Estimates, from a fitted model

# ML-estimated electron affinity [eV]
Cs3Sb0.9As0.1 = 0.54
Cs5Cu2Br9 = 4.29
RuS1.372Se0.588 = 4.38
CaTe0.97Mn0.03 = 3.05
SrNi3Ga6O13 = 3.05
MgGe4TeSe4 = 4.17
Tl1.2Bi0.8Se3 = 4.43
CsVSiS4 = 3.58